Calculated results with some random noise added

{"formula": "BAs", "sg": "F-43m", "case": "W migration by the interstitial mechanism, zinc-blende, charge 0", "xc": "approximate r²SCAN", "remark": "In r2SCAN the search met a form with two or more host atoms on other elements' sites, 2.8 eV under the path's top", "3D migration energy barrier E_m [eV]": 3.3}